Estimated by a model fitted to DFT

trigonal PtSe2 (0001) grown on hexagonal LaCu2 (0001); surrogate r2SCAN+rVV10; work of separation 1.66 J/m²
P-6m2 MoP(10-10) on Pnma NiGe(101); surrogate r2SCAN+rVV10; work of separation 2.48 J/m²
La(001) on YB6(111) (calcium hexaboride structure); surrogate r2SCAN+rVV10 (remark: this method has passed no lab check, and failed one on pairs that react); work of separation 2.14 J/m²
I-42d CuGaS2(103) on P42/mnm SnO2(100); surrogate r2SCAN+rVV10; work of separation 0.63 J/m²
hexagonal AlN (10-10) grown on orthorhombic KO (111); surrogate r2SCAN+rVV10; work of separation 0.67 J/m²
cubic Co2MnGe (111) grown on trigonal MgCl2 (0001); surrogate r2SCAN+rVV10 (remark: this method failed a lab check: work of separation); work of separation 0.35 J/m²
cubic InP (100) grown on cubic LiF (100); surrogate r2SCAN+rVV10; work of separation 0.36 J/m²
Os(0001) on OsB2(110) (ruthenium diboride structure); surrogate r2SCAN+rVV10 (remark: this method has passed no lab check, and failed one on pairs that react); work of separation 4.63 J/m²
4H SiC(11-20) on R-3 ZnSnF6(01-12); surrogate r2SCAN+rVV10; work of separation 2.56 J/m²
P63/mmc Ho(0001) on P2/c InNbO4(010); surrogate r2SCAN+rVV10 (remark: this method failed a lab check: work of separation); work of separation 3 J/m²
hexagonal VB2 (10-12) grown on orthorhombic LaOS (110); surrogate r2SCAN+rVV10 (remark: this method failed a lab check: work of separation); work of separation 2.56 J/m²
cubic SrCl2 (111) grown on trigonal GaAsO4 (0001); surrogate r2SCAN+rVV10; work of separation 0.99 J/m²
FeSi-type RhSi (110) with an Ag (001) overlayer; surrogate r2SCAN+rVV10 (remark: this method has passed no lab check, and failed one on pairs that react); work of separation 2.14 J/m²
cubic ThTe (110) grown on orthorhombic V2MoO8 (010); surrogate r2SCAN+rVV10 (remark: this method failed a lab check: work of separation); work of separation 4.27 J/m²
tetragonal ZrS (001) grown on trigonal BaSb2O6 (10-11); surrogate r2SCAN+rVV10 (remark: this method failed a lab check: work of separation); work of separation 1.55 J/m²
cubic Pd (111) grown on hexagonal V2AlC (0001); surrogate r2SCAN+rVV10; work of separation 5.44 J/m²